Ca3Co(CN)3 (space group P63/m) | ML-r²SCAN | predicted E_g 1.22 eV
YCr2O6 (space group #162) | ML-r2SCAN+U | predicted E_g 0.00 eV
TaW3Mo4 (space group #47) | ML-r²SCAN | predicted E_g 0.00 eV
H11C7N3Cl2O2 (space group #2) | ML-r2SCAN+rVV10 | predicted E_g 3.17 eV